Estimates for ideal, clean interfaces

formula & method & remark & work of separation [J/m²] \\
\hline
film of face-centered cubic Al(111) on hexagonal LiPd(10$\bar{1}$1) & surrogate r2SCAN+rVV10 & - & 2.88 \\
Fdd2 Y3Ge5(010) on P6/mmm BaAg5(10-10) & surrogate r2SCAN+rVV10 & - & 1.51 \\
film of orthorhombic WTe$_{2}$(001) on tetragonal MoO$_{2}$(101) & surrogate r2SCAN+rVV10 & - & 0.59 \\
film of trigonal TiSe$_{2}$(0001) on hexagonal close-packed Lu(10$\bar{1}$1) & surrogate r2SCAN+rVV10 & - & 3.04 \\
film of cubic HoTl(111) on t-ZrO$_{2}$(100) & surrogate r2SCAN+rVV10 & this method failed a lab check: work of separation & 1.69 \\
film of β-Co(100) on cubic LiBr(100) & surrogate r2SCAN+rVV10 & this method failed a lab check: work of separation & 0.44 \\
Fm-3m ThO2(111) on P63mc ZnS(0001)A & surrogate r2SCAN+rVV10 & - & 0.21 \\
film of TaN(11$\bar{2}$0) (P$\bar{6}$2m) on cubic Ti$_{2}$C(110) & surrogate r2SCAN+rVV10 & - & 4.43 \\
film of cubic RuS$_{2}$(100) on tetragonal Cu$_{2}$WS$_{4}$(001) & surrogate r2SCAN+rVV10 & - & 0.82 \\
film of cubic TbHg(100) on body-centered cubic W(110) & surrogate r2SCAN+rVV10 & - & 3.41 \\
film of cubic LuPd(110) on body-centered cubic Ta(100) & surrogate r2SCAN+rVV10 & - & 3.06 \\
Im-3m K(100) on I4/mmm ZrAl3(001) & surrogate r2SCAN+rVV10 & - & 0.87 \\
film of tetragonal VNi$_{3}$(001) on cubic YSe(100) & surrogate r2SCAN+rVV10 & - & 2.19 \\
I4/mmm TiH2(101) on P-3m1 Cs2PtC2(11-20) & surrogate r2SCAN+rVV10 & this method failed a lab check: work of separation & 0.88 \\
film of rhombohedral Ni$_{3}$C(10$\bar{1}$4) on monoclinic NbAs$_{2}$(20$\bar{1}$) & surrogate r2SCAN+rVV10 & - & 3.28 \\
film of tetragonal CuInSe$_{2}$(110) on tetragonal AlInP$_{2}$(112) [zincblende (110)] & surrogate r2SCAN+rVV10 & - & 1.52 \\
film of hexagonal Sc$_{5}$Ge$_{3}$(10$\bar{1}$0) on cubic BaO(100) & surrogate r2SCAN+rVV10 & this method failed a lab check: work of separation & 1.57 \\
Pm-3m TiIr3(111) on P-3m1 La2O2S(0001) & surrogate r2SCAN+rVV10 & this method failed a lab check: work of separation & 1.5 \\
P6/mmm TaB2(10-11) on Fm-3m K2S(110) & surrogate r2SCAN+rVV10 & this method failed a lab check: work of separation & 0.76 \\
film of wurtzite-stannite Cu$_{2}$CdSiS$_{4}$(010) on trigonal MgCl$_{2}$(0001) & surrogate r2SCAN+rVV10 & - & 0.21 \\
P4/nmm TaMoN(001) on I4/mmm Sr2ZnN2(001) & surrogate r2SCAN+rVV10 & this method failed a lab check: work of separation & 1.04 \\
film of trigonal BaZnO$_{2}$(01$\bar{1}$2) on tetragonal AlInAs$_{2}$(100) [zincblende (110)] & surrogate r2SCAN+rVV10 & - & 1.44 \\
film of tetragonal Sn(100) on NaCl-type NaI(110) & surrogate r2SCAN+rVV10 & this method failed a lab check: work of separation & 0.29 \\
film of cubic MgPd(110) on L12 Ni$_{3}$Si(111) & surrogate r2SCAN+rVV10 & - & 3.2 \\
film of tetragonal WSi$_{2}$(110) on cubic ScPd$_{3}$(100) & surrogate r2SCAN+rVV10 & - & 3.85 \\
film of rhombohedral double perovskite Ba$_{2}$BiSbO$_{6}$(01$\bar{1}$2) on hexagonal LaSeF(10$\bar{1}$0) & surrogate r2SCAN+rVV10 & - & 0.8 \\
film of orthorhombic LaOS(110) on orthorhombic GeS(100) & surrogate r2SCAN+rVV10 & - & 0.52 \\
film of cubic LaH$_{2}$(110) on B1 MgO(100) & surrogate r2SCAN+rVV10 & this method failed a lab check: work of separation & 0.68 \\
Fd-3m SrPd2(100) on Fm-3m VN(100) & surrogate r2SCAN+rVV10 & - & 1.95 \\
Cmcm Hf3AlN(010) on Fm-3m Cu(100) & surrogate r2SCAN+rVV10 & - & 3.98 \\
film of cubic NaCl(100) on orthorhombic BaCeO$_{3}$(010) & surrogate r2SCAN+rVV10 & - & 0.51 \\
Pm-3n Cr3Si(111) on P63/mmc WS2(0001) & surrogate r2SCAN+rVV10 & this method failed a lab check: work of separation & 1.5 \\